Estimated by a model fitted to DFT

surrogate r2SCAN+rVV10 gives P-421c Pd4S (110)/Cmcm SrSn (010) a work per unit area to separate the interface into two free surfaces of 2.3 J/m^2.
surrogate r2SCAN+rVV10 predicts that P6/mmm YGa2(10-11) on F-43m AlAs(110) (remark: this method failed a lab check: work of separation) has a work per unit area to separate the interface into two free surfaces of 1.5 J/m^2.
surrogate r2SCAN+rVV10 predicts that P42/mnm SnO2 (101)/R-3m Sb2Te3 (0001) has a work per unit area to separate the interface into two free surfaces of 0.4 J/m^2.
surrogate r2SCAN+rVV10 gives R-3m KErS2 (0001)/F-43m BAs (111)B a work per unit area to separate the interface into two free surfaces of 0.4 J/m^2.
surrogate r2SCAN+rVV10 predicts that P-3m1 Ac2O3 (01-11)/R-3m NaInSe2 (01-12) has a work per unit area to separate the interface into two free surfaces of 1 J/m^2.
surrogate r2SCAN+rVV10 predicts that Im-3m Fe (110)/Fm-3m Ca (100) has a work per unit area to separate the interface into two free surfaces of 2.4 J/m^2.
surrogate r2SCAN+rVV10 gives Fm-3m CsF (100)/Cmcm Sr3Sn2O7 (100) a work per unit area to separate the interface into two free surfaces of 0.9 J/m^2.
surrogate r2SCAN+rVV10 gives Fm-3m HfO2(110) on P63/mmc CaIn2P2(0001) a work per unit area to separate the interface into two free surfaces of 0.9 J/m^2.
surrogate r2SCAN+rVV10 predicts that P-3c1 Mg4Nb2O9(0001) on P63/mmc Na3P(0001) has a work per unit area to separate the interface into two free surfaces of 1.9 J/m^2.
surrogate r2SCAN+rVV10 predicts that P-3m1 MgO2H2 (0001)/P21 Te2O5 (100) has a work per unit area to separate the interface into two free surfaces of 0.5 J/m^2.
surrogate r2SCAN+rVV10 predicts that Fm-3m VN(100) on P6/mmm NbB2(10-11) has a work per unit area to separate the interface into two free surfaces of 1.9 J/m^2.
surrogate r2SCAN+rVV10 gives Fm-3m TaC (100)/Cmcm Nb2B3 (010) a work per unit area to separate the interface into two free surfaces of 5.4 J/m^2.